Output of a DFT surrogate for real and hypothetical materials (not simulated directly)

Within ML-r2SCAN, YIn(AsO4)2 [I-4] (absolute temperature 300 K) is found to have a lattice thermal conductivity (c) of 3.10 W/(m K). Within ML-r2SCAN, Y2Au6In [P-3m1] is found to have a colour CIELAB (L*) of 85.6. BaYPd2Ga2 [P-3m1] was studied in ML-r2SCAN, where its width of hyperbolic range equals 0.001 eV. RbNa2PbF8 [P2/m] was studied in ML-r2SCAN shifted to the HSE06 gap, where its efficiency of an ideal solar cell 0.5 μm thick by direct absorption equals 0.1 %. Sr3La15ReSi2Os [P21] was studied in ML-r2SCAN, where its elastic constant (C44) equals 14.7 GPa. Within ML-HSE06, K2Cu2TiS4 [C2] is found to have a refractive index of 2.18. Ni5Pt [R32] was studied in ML-r2SCAN, where its volume equals 11.4 Å³/atom. La3Ti3Zn6Ag2Pt6 [I4mm] was studied in ML-r2SCAN, where its rms Fermi velocity equals 2.95 ×10⁵ m/s. Al3Cu [Pnma] was studied in ML-r2SCAN, where its lowest plasma frequency equals 5.04 eV. Within ML-r2SCAN, Hg2BeCuS4 [I-42m] is found to have an isochoric specific heat at 298 K of 0.293 J/(g K). Within ML-r2SCAN+rVV10, BaAg2HfO4 [I222] is found to have a hole density of states mass of 1.18 m_e. Within ML-r2SCAN, Mn6Fe5Ir [Immm] is found to have a magnetisation of 1.050 T. Within ML-r2SCAN+rVV10, dizirconium silicide (101) [I4/mcm] with a ruthenium dioxide (110) [P42/mnm] overlayer is found to have a contact potential of 2.28 eV. Within ML-r2SCAN, Hf4V2S3C3 [C2/c] is found to have a states at the Fermi level of 0.308 per eV per atom. SrZnNi2F8 [Cmmm] was studied in ML-r2SCAN+U and HSE06, where its ionic permittivity equals 4.47. Ba5Pd2Sb [I4/mcm] was studied in ML-r2SCAN, where its states at Fermi level with spin-orbit coupling equals 0.72 per eV per atom. Within ML-r2SCAN, V2Pt3Zn [P-3m1] is found to have a mean interband ε2 from 800 to 2500 nm of 51.5. the Cu2BeSnS4(1 1 0) surface [Pmn21] was studied in ML-r2SCAN, where its tensile surface stress averaged over directions equals -0.12 N/m. Within ML-r2SCAN+rVV10, hafnium triselenide (001) [P21/m] with a calcium iodide (0001) [P-3m1] overlayer is found to have a shortest distance across of 3.83 Å. Within ML-r2SCAN, Er4PtSc [F-43m] is found to have a permittivity at 633 nm (ε2) of 20.3. Within ML-r2SCAN + SOC, Cs3OCl [Pm-3m] is found to have a valence spin splitting coefficient α of 0.0000 eV Å. Zn2Ga4Sn6Ge3 [P4/mmm] was studied in ML-r2SCAN, where its widest phonon gap equals 0 cm-1. Ca2SnSc [P4/mmm] was studied in ML-r2SCAN, where its interband ε2 (5 eV) equals 6.11. CrI2Br [C2/m] was studied in ML-r2SCAN+rVV10, where its largest atomic moment equals 2.98 μB.